Rough figures, taken from calculations and perturbed at random.

Q: What is the approximate HSE06 hybrid DFT (+1/+2) thermodynamic transition level above the valence band edge for an O vacancy paired with substitutional Li on the Ga site in beta-gallium oxide? A: about 1.04 eV.
Method: approximate r2SCAN+rVV10; property: work of separation (WoS); structure: Ir2Si(010) on a Ni3Se2(01-12) substrate; value: about 1.97 J/m2.
According to approximate HSE06 with spin–orbit coupling, the ΔE_seg (bulk reference) for substitutional B on Ge site 3 of plane 3, with 2 Ge and 2 Si nearest neighbors, in sample 1 of an amorphous Ti0.62(Si,Ge)0.38 contact to Si0.5Ge0.5 equals -0.39 eV.
If you need the 3D migration energy barrier E_m for interstitial Mg (Mg_i) diffusion in zinc-blende ZnSe (#216, charge state +2), approximate HSE06 hybrid DFT gives about 0.62 eV.
Method: approximate r2SCAN meta-GGA; property: energy required to form a vacancy; structure: Ga migration by the vacancy mechanism in Au (Fm-3m, fcc, on Au's site, paired with a vacancy of Au); value: 0.7 eV.
The approximate HSE06 hybrid DFT value of the binding energy of the complex (energy released on pairing) for neutral pair from neutral constituents for a F vacancy paired with substitutional Y on the Ca site in calcium fluoride (#225) is about 1.14 eV.
Approximate HSE06 hybrid DFT puts the interface segregation energy E_seg with respect to bulk Ge for Ge on (001) Si with Pb substitution for either Ge or Si at the interface (1.69×10¹⁴ per cm²) at 0.04 eV.
For the energy difference ΔE (Ga site in the bulk-like region of In0.25Ga0.75As minus main interfacial site) of tin substituted for gallium or indium at the interface between In0.25Ga0.75As and the GaAs(001) substrate (1.56×10¹⁴ per cm²), approximate r2SCAN meta-GGA yields -0.10 eV.
Within the approximate r2SCAN meta-GGA approximation, the max. E_TS over solute jumps for the Cr–vacancy pair moving on the Ta sublattice in WC-type tantalum nitride (#187) takes the value 2.5 eV.
Entry for crystalline VWN2 on amorphous ZrO2 (remark: a learned potential made the glass): approximate r2SCAN meta-GGA unrelaxed work of adhesion = about 1.85 J/m2.
The approximate PBE0 result for the (+1/+2) thermodynamic transition level above the valence band edge of substitutional Zr on the Ga site paired with substitutional Ti on the Ga site in monoclinic gallium oxide is about 4.09 eV.
Property: electron barrier from the first layer into the second layer; system: a Si0.25Ge0.75/Si heterostructure, strained to Si0.25Ge0.75 (001); approximate HSE06 with spin–orbit coupling value: -0.7 eV.
For the binding energy of the complex (energy released on pairing) for neutral pair from neutral constituents for substitutional Al on the Zn site paired with substitutional Al on the Ga site in IGZO (#10, an ordered alloy), the approximate HSE06 hybrid DFT value is -0.24 eV.
Here the activation energy of the diffusion coefficient for the Zn–vacancy pair moving on the Ta sublattice in bcc tantalum (#229) is given by approximate r2SCAN meta-GGA as about 4.02 eV.
Our approximate r2SCAN meta-GGA estimate of the relative energy (As site in the 2nd atomic layer of Al0.5Ga0.5As vs. main interface site) for P in place of As at the interface of Al0.5Ga0.5As on GaAs(001) (1.56×10¹⁴ per cm²) is 0.0 eV.
Within the approximate HSE06 hybrid DFT approximation, the binding energy of the complex (energy released on pairing) for n-type limit, E_F = E_c for Si on Ga's site next to interstitial H in wurtzite GaN (P63mc) takes the value about 0.6 eV.
